Na$_{4}$LaSbO$_{6}$ (C2), at 300 K by ML-r2SCAN meta-GGA => isotope-pure lattice thermal conductivity (LTC) 2.2 W/(m·K)
Ba$_{2}$ScN (Cmcm), (0 2 1) surface plane by ML-r2SCAN meta-GGA => surface energy 0.3 J m-2
BaTiO$_{3}$/Pb$_{0.5}$Ba$_{0.5}$TiO$_{3}$ heterojunction grown on PbHfO$_{3}$(001) by an ML model of a dielectric-dependent hybrid with spin–orbit coupling (remark: this method failed a lab check) => valence-band offset (BaTiO$_{3}$ minus Ba$_{0.5}$Pb$_{0.5}$TiO$_{3}$) -0.3 eV
monolayer PdS2 on Ta2Se by ML-r2SCAN+rVV10 with HSE06 band edges (remark: this method failed a lab check) => φ$_{Bn}$ 0.4 eV
NaCaBrCl4 (Pna21) by ML-HSEsol => formation enthalpy -1.7 eV/atom
Au4La3PuO8 (R-3m) by ML-r2SCAN meta-GGA => electron effective mass 9 m_e
Ba$_{2}$GaNbO$_{6}$ (Fm-3m), Pr$_\text{Ba}$ center by ML-DD-RSH-CAM (remark: further charges may be stable; 4f levels left out) => (+/0) charge transition level above the VBM 4.8 eV
monoclinic TaAs$_{2}$ (20-1) on top of cubic C (100) by ML-r2SCAN+rVV10 with HSE06 band edges (remark: this method failed a lab check) => φ$_{Bn}$ 4.1 eV